WMo7S16 (C2/c)
functional: ML-r2SCAN+rVV10
bulk modulus: 56 GPa